Learned estimates of DFT results for known or invented materials:

With ML-r2SCAN+rVV10, we obtain for orthorhombic Sn3P2Se (space group Immm, No. 71) (remark: probably metallic, and in good metals electrons carry most of the heat) a minimum lattice thermal conductivity of 0.649 W m⁻¹ K⁻¹.